A fitted model's guesses for real and hypothetical materials

[ML-hybrid DFT (HSE06)] MgSiN2 (magnesium silicon nitride) (space group Pna2_1), (010)-oriented surface, from the bulk band edges: ionization potential = 6.31 eV
[ML-DFT (r2SCAN)] BaZnH4 (space group I4_1/a), (001)-oriented surface: ionization potential = 5.35 eV
[ML-DFT (r2SCAN)] Ag3RhHfO5 (space group C2/m): r2SCAN high-frequency relative permittivity = 6.79
[ML-DFT (r2SCAN)] amorphous Hf41Ti36Ta23 oxide (remark: a learned potential made the glass): DC dielectric constant = 21.8
[ML-r2SCAN+rVV10] CaTe2 (space group P3221): shear modulus = 16.0 GPa
[ML-HSE06+SOC] In0.5Al0.5As/In0.125Al0.625Ga0.25As0.5Sb0.5 on In0.3125Ga0.6875Sb(110) (remark: this method failed a lab check): valence band offset E_v(In0.5Al0.5As) − E_v(In0.125Al0.625Ga0.25As0.5Sb0.5) = -0.26 eV
[ML-r2SCAN+rVV10] ThS2 (thorium disulphide) (space group P-3m1), temperature: 300: lattice contribution to the thermal conductivity at 300 K (directional average, single isotope per element, r2SCAN + BTE) = 9.2 W/(m K)
[ML-r2SCAN+rVV10 with HSE06 band edges] Ba3TiS5 (space group I4/mcm), Sn on Ba's site (remark: further charges may be stable): acceptor ionization energy (0/−) = 1.87 eV
[ML-r2SCAN+rVV10 with HSE06 band edges] hexagonal MgTe(10-10) with a rhombohedral Ca2AsI(10-11) overlayer: valence band offset E_v(Ca2AsI) − E_v(MgTe) = 0.86 eV
[ML-r2SCAN+rVV10 with HSE06 band edges] orthorhombic ScAlN2(010) [wurtzite (10-10)] with a cubic BeSe(110) overlayer: valence band offset E_v(BeSe) − E_v(ScAlN2) = 0.83 eV
[ML-DFT (r2SCAN)] KZn3FeAg4 (space group P-62m): K_0 = 51.7 GPa
[ML-DFT (r2SCAN)] Ba2CaO3 (space group P-3m1), neutral O vacancy, O-rich: energy of formation = 6.01 eV
[ML-DFT (r2SCAN)] Ni8InSb2 (space group C2/m), (40-1) surface: γ_surf = 1.32 J/m²
[ML-DFT (r2SCAN)] La2HfZrCu8Si8 (space group P4/mmm): ħω_p = 3.51 eV
[ML-r2SCAN+rVV10 with HSE06 band edges] P63/mmc GaSe(0001) on Pbca PdS2(001): valence band offset E_v(GaSe) − E_v(PdS2) = -0.25 eV
[ML-r2SCAN+rVV10] P21/m MoTe2(001) on P6/mmm ScB2(10-11) (remark: this method failed a lab check): work of separation = 0.93 J/m²